Estimates, from a fitted model

# ML-estimated highest optical phonon frequency [wavenumbers]; ML-estimated formation enthalpy per atom [eV per atom]; ML-estimated shear modulus G [gigapascals]; ML-estimated Debye temperature Θ_D [K]; ML-estimated point of fusion [kelvins]
Zn₃IS₃Cl | 404, -0.91, 18, 240, 1058
Rb2WF6 | 599, -2.90, 14, 220, 903
Co₂BiBAs₂O₁₀ | 1087, -1.63, 45, 400, 1292
Tl₄Ga₆Fe₃Te₁₄ | 235, -0.37, 14, 160, 931
C₀.₃N₀.₇ | 2607, 0.53, 6.8, 290, 377
Ti₄AlO₃ | 543, -2.24, 100, 610, 2131
Si₃IrO₈ | 1151, -2.46, 42, 430, 1284
Fm-3m MnAg6Cl8 | 219, -0.84, 9, 150, 746
Ba3Mg8Ge2P10 | 390, -0.85, 33, 350, 1574
Dy6Al2TeMo3O24 | 889, -2.99, 59, 420, 1740
Sr₁.₂Ba₁.₈MgNb₂O₉ | 816, -3.21, 77, 450, 1986
SiC₀.₉₉N₀.₀₁ | 884, -0.35, 190, 1100, 2777
SmSc₃B₄O₁₂ | 1348, -3.37, 61, 590, 1783
RbAg(CuN)₂ | 737, 0.16, 19, 210, 842
Cs₂WSe₄ | 323, -0.95, 5.6, 110, 935
Mo₀.₉₉Bi₀.₀₁O₃ | 1012, -1.92, 40, 400, 1052